A fitted model's guesses for known or invented materials (not first-principles results).

Calculations on an O self-interstitial (O_i) in tetragonal ScPO4 (I4_1/amd) (at the defect's most favorable μ limit) with ML-r²SCAN with HSE06 band edges (remark: further charges may be stable) yield a formation energy with the Fermi level at midgap of 3.88 eV. Calculations on Si on B's site in BaBi2B4O10 (P21/c) (in the growth that favours it most) with ML-r²SCAN with HSE06 band edges (remark: further charges may be stable) yield a formation energy with the Fermi level at midgap of 0.63 eV. Calculations on a Ni-for-Cu substitution (NiCu) in rhombohedral copper indium oxide (CuInO2) (R-3m) (at the defect's most favorable μ limit) with ML-r²SCAN with HSE06 band edges (remark: further charges may be stable) yield a formation energy with the Fermi level at midgap of 1.33 eV. Calculations on a H interstitial (H_i) in cubic scandium lanthanum oxide (Sc3La5O12) (Ia-3d) with an ML model of the study of a defect (r²SCAN, against HSE06's band edges) (remark: further charges may be stable) yield a defect formation energy for a midgap Fermi level, minimized over the allowed atomic chemical potentials of 0.37 eV. With ML-r²SCAN with HSE06 band edges, we obtain for a missing O atom (VO) in tetragonal Pt3ThHfN6O10 (P-4m2) (at the defect's most favorable μ limit) (remark: further charges may be stable) a formation energy with the Fermi level at midgap of 1.87 eV. Calculations on a H interstitial (H_i) in hexagonal B5PS (P6_3mc) with an ML model of the study of a defect (r²SCAN+rVV10, against HSE06's band edges) (remark: further charges may be stable) yield a defect formation energy for a midgap Fermi level, minimized over the allowed atomic chemical potentials of 2.65 eV. Calculations on a Hf-for-Sb substitution (HfSb) in tetragonal indium aluminum antimonide (In2AlSb3) (I-4m2) (at the defect's most favorable μ limit) with ML-r²SCAN+rVV10 with HSE06 band edges (remark: further charges may be stable) yield a formation energy with the Fermi level at midgap of 2.68 eV. Calculations on In on Sr's site in Sr11InSb9 (Iba2) (in the growth that favours it most) with ML-r²SCAN+rVV10 with HSE06 band edges (remark: further charges may be stable) yield a formation energy with the Fermi level at midgap of 0.89 eV.